Estimated by a model fitted to DFT

The C_O-Ca_Zr complex in ordered Hf0.5Zr0.5O2 in Pc, No. 7 (ordered arrangement of the alloy atoms) was studied in ML-HSE06 (remark: shallow levels aren't counted), where its (2+/0) charge transition level above the VBM equals 3.24 eV.
The Li_Hf-Cu_i complex in monoclinic hafnia was studied in ML-estimated HSE06 (remark: shallow levels aren't counted), where its (−/2−) charge transition level above the VBM equals 3.4 eV.
Within ML-HSE06, the C_La-Zn_La complex in A-type lanthana (remark: shallow levels aren't counted) is found to have a (2+/+) charge transition level above the VBM of 0.86 eV.
Within estimated HSE06, the C_O-F_i complex in zinc oxide (remark: shallow levels aren't counted) is found to have a (+/0) charge transition level above the VBM of 1.52 eV.